Estimates, from a fitted model

# ML-estimated in-plane lattice constant [Å]; ML-estimated highest optical mode frequency [cm⁻¹]; ML-estimated enthalpy of formation ΔH_f [eV per atom]; ML-estimated thermal conductivity λ [W/m·K]; ML-estimated volume per atom [Å³ per atom]
AlVCr2 (space group Fm-3m) = 5.266, 350, -0.18, 14.6, 13.16
EuAg$_{1.225}$Tl$_{0.525}$Si$_2$ (space group #139) = 4.548, 370, -0.38, 10.7, 21.0
Cu$_2$CdSnO$_4$ (space group #121) = 4.818, 640, -1.2, 4.64, 13.70
Eu2AsBr (space group R-3m) = 4.709, 150, -1.9, 1.84, 31.5
CoSn0.3Li0.7 (space group P6/mmm) = 5.429, 440, -0.12, 14.5, 13.37
NdSnPd$_2$ (space group #225) = 6.64, 170, -0.9, 9.9, 20.0
Ag$_2$InAlO$_4$ (space group #164) = 3.043, 700, -1.7, 5.3, 12.80
Li$_{1.7}$Tl$_{0.3}$Se (space group #225) = 7.69, 360, -1.2, 1.56, 20.2
PbIrF6 (space group R-3m) = 6.91, 620, -1.9, 1.43, 14.03
Si2W4P6O25 (space group P-3) = 8.77, 1200, -2.4, 4.70, 12.79
Ba3LiSi2O9 (space group P63/mmc) = 7.25, 980, -3.1, 1.75, 14.39
CeGe3Ru (space group P63/mmc) = 4.467, 280, -0.65, 12.3, 19.25
Ti2.26Nb0.74AlC2 (space group P63/mmc) = 3.051, 670, -0.8, 24.6, 12.78
Ba$_{19}$Tl$_9$Fe$_{19}$Co$_{19}$Ni$_{34}$ (space group #225) = 6.075, 270, -0.05, 8.7, 18.28
Eu2Hf2O7 (space group Fd-3m) = 10.60, 730, -3.7, 2.80, 13.28
Mg$_2$AgAu (space group #225) = 6.31, 230, -0.38, 133, 17.50